Surrogate-model predictions

* marcasite-type CuSe2(001)/hcp Os(10-11): ML-r²SCAN+rVV10 work per unit area to separate the interface into two free surfaces 3.38 J m⁻²
* hexagonal Tm(0001)/cubic Mg2Ge(110): ML-r²SCAN+rVV10 (remark: this method failed a lab check: work of separation) work per unit area to separate the interface into two free surfaces 2.06 J m⁻²
* P63/mmc Ti2AlN(0001) on Pnma BaSi2O5(100): ML-r²SCAN+rVV10 (remark: this method failed a lab check: work of separation) work per unit area to separate the interface into two free surfaces 0.35 J m⁻²
* monoclinic SrSiO3(11-1)/trirutile ZnSb2O6(101): ML-r²SCAN+rVV10 work per unit area to separate the interface into two free surfaces 1.1 J m⁻²
* Fm-3m Ir(111) on Pm-3n Mo3Si(111): ML-r²SCAN+rVV10 work per unit area to separate the interface into two free surfaces 5.34 J m⁻²
* hexagonal WC(10-10)/fcc Pt(110): ML-r²SCAN+rVV10 work per unit area to separate the interface into two free surfaces 4.83 J m⁻²
* cubic SrPd2(100)/fcc Rh(100): ML-r²SCAN+rVV10 work per unit area to separate the interface into two free surfaces 3.49 J m⁻²
* trirutile MgSb2O6(001)/cubic CdTe(100): ML-r²SCAN+rVV10 work per unit area to separate the interface into two free surfaces 0.82 J m⁻²